rhombohedral Al$_{2}$O$_{3}$ (0001) with an orthorhombic MgGeN$_{2}$ (100) overlayer was studied in ML-r2SCAN+rVV10 with HSE06 band edges, where its valence offset (film less substrate) equals 1.87 eV.